Surrogate-model predictions

| crystal | method | work of separation [J m⁻²] |
|---|---|---|
| MgO(100)/KNdS$_2$(10$\bar{1}$4) interface | ML-estimated r2SCAN+rVV10 | 0.49 |
| Ti$_5$Si$_4$(100)/ZrTe(11$\bar{2}$0) interface | ML-estimated r2SCAN+rVV10 | 2.38 |